# Surrogate-model predictions for possibly hypothetical materials (not calculations)

With ML-r²SCAN, we obtain for ZnSn8As10Au (P-6, hexagonal) an E_coh with spin-orbit coupling of 2.93 eV/atom.

With ML-r²SCAN, we obtain for Au6Pd3MoZn13Mn (C2221, orthorhombic) an E_coh with spin-orbit coupling of 2.83 eV/atom.